ML-r²SCAN gives Au2B12H12 (Fm-3) (at 300 K) an isotopically pure lattice thermal conductivity of 0.8 W/(m K).

ML-r²SCAN predicts that Ga4SiO8 (C2/m) has a mean lattice thermal conductivity with one isotope of each element at 300 K by the Boltzmann equation in r2SCAN of 12 W/(m K).

ML-r2SCAN+rVV10 gives NaMg4As3 (P42/m) (temperature: 300) a mean lattice thermal conductivity with one isotope of each element at 300 K by the Boltzmann equation in r2SCAN of 1.4 W/(m K).

ML-r2SCAN+rVV10 gives CoMnO4 (C2/m) (temperature: 300) a mean lattice thermal conductivity with one isotope of each element at 300 K by the Boltzmann equation in r2SCAN of 118 W/(m K).

ML-r²SCAN predicts that K4CdBi12Sb6As4 (I-43m) (temperature: 300) has a mean lattice thermal conductivity with one isotope of each element at 300 K by the Boltzmann equation in r2SCAN of 0.4 W/(m K).

ML-r²SCAN predicts that La4Zr3O12 (P-1) (at 300 K) has an isotopically pure lattice thermal conductivity of 5 W/(m K).

ML-r2SCAN+rVV10 gives Cs2LaCeTe2Se2 (Cc) a mean lattice thermal conductivity with one isotope of each element at 300 K by the Boltzmann equation in r2SCAN of 1.2 W/(m K).

ML-r²SCAN gives La3NSe3 (Cmce) (temperature: 300) a mean lattice thermal conductivity with one isotope of each element at 300 K by the Boltzmann equation in r2SCAN of 1.3 W/(m K).

ML-r²SCAN gives Y2MgZr2ScNO8 (P-6) (at 300 K) an isotopically pure lattice thermal conductivity of 5 W/(m K).

ML-r2SCAN+rVV10 gives Dy3Ag3As4 (I4/mmm) (at 300 K) an isotopically pure lattice thermal conductivity of 1.4 W/(m K).

ML-r2SCAN+U predicts that ZnNiGe2O6 (C2/c) (at 300 K) has an isotopically pure lattice thermal conductivity of 8 W/(m K).

ML-r²SCAN gives MgCd4As10 (P2) a mean lattice thermal conductivity with one isotope of each element at 300 K by the Boltzmann equation in r2SCAN of 2.6 W/(m K).

ML-r2SCAN+rVV10 predicts that MgZnBeS3 (Pna21) (temperature: 300) has a mean lattice thermal conductivity with one isotope of each element at 300 K by the Boltzmann equation in r2SCAN of 13 W/(m K).

ML-r²SCAN gives LiY2CuSe4 (Cmcm) a mean lattice thermal conductivity with one isotope of each element at 300 K by the Boltzmann equation in r2SCAN of 3.1 W/(m K).

ML-r²SCAN predicts that Zn5(PO4)3Br (P63/m) (at 300 K) has an isotopically pure lattice thermal conductivity of 1.6 W/(m K).

ML-r2SCAN+rVV10 gives MgZnSn2Sb4 (I-4) (at 300 K) an isotopically pure lattice thermal conductivity of 9 W/(m K).

ML-r²SCAN gives KSrScBr6 (P-31c) (temperature: 300) a mean lattice thermal conductivity with one isotope of each element at 300 K by the Boltzmann equation in r2SCAN of 0.4 W/(m K).

ML-r²SCAN predicts that KNa7Li10Fe6O18 (P21/c) (at 300 K) has an isotopically pure lattice thermal conductivity of 1.8 W/(m K).

ML-r²SCAN predicts that Cs2PdF6 (P-3m1) (at 300 K) has an isotopically pure lattice thermal conductivity of 0.9 W/(m K).

ML-r²SCAN predicts that K2BaBe4O6 (P4/ncc) (at 300 K) has an isotopically pure lattice thermal conductivity of 3.0 W/(m K).

ML-r2SCAN+rVV10 gives RbBa2Sr2Ca2H5S4 (Ccce) a mean lattice thermal conductivity with one isotope of each element at 300 K by the Boltzmann equation in r2SCAN of 3.1 W/(m K).

ML-r²SCAN predicts that CaAl2Te4 (P21/c) (at 300 K) has an isotopically pure lattice thermal conductivity of 0.6 W/(m K).

ML-r2SCAN+D4 gives Cu2(SO4)3 (R-3) a mean lattice thermal conductivity with one isotope of each element at 300 K by the Boltzmann equation in r2SCAN of 1.9 W/(m K).

ML-r²SCAN predicts that Li6H5F (C2/m) (at 300 K) has an isotopically pure lattice thermal conductivity of 5 W/(m K).

ML-r2SCAN+rVV10 predicts that K2NaVS4 (Fddd) (at 300 K) has an isotopically pure lattice thermal conductivity of 0.5 W/(m K).

ML-r²SCAN gives Cu3AuS2 (P1) a mean lattice thermal conductivity with one isotope of each element at 300 K by the Boltzmann equation in r2SCAN of 0.9 W/(m K).

ML-r2SCAN+rVV10 predicts that CaSiAs2 (I-42d) (temperature: 300) has a mean lattice thermal conductivity with one isotope of each element at 300 K by the Boltzmann equation in r2SCAN of 1.3 W/(m K).

ML-r²SCAN gives SrZnBe2(BO3)2F2 (P-3) (at 300 K) an isotopically pure lattice thermal conductivity of 4 W/(m K).

ML-r2SCAN+rVV10 predicts that Ba7Ca3Si2As10 (P21) has a mean lattice thermal conductivity with one isotope of each element at 300 K by the Boltzmann equation in r2SCAN of 1.1 W/(m K).

ML-r2SCAN+rVV10 gives SmScTlSbS5 (R-3m) a mean lattice thermal conductivity with one isotope of each element at 300 K by the Boltzmann equation in r2SCAN of 1.2 W/(m K).

ML-r2SCAN+U predicts that Cu3MoO4 (P21212) (at 300 K) has an isotopically pure lattice thermal conductivity of 2.5 W/(m K).

ML-r2SCAN+rVV10 predicts that SrLa3Al3Si6S19 (P21/c) has a mean lattice thermal conductivity with one isotope of each element at 300 K by the Boltzmann equation in r2SCAN of 1.2 W/(m K).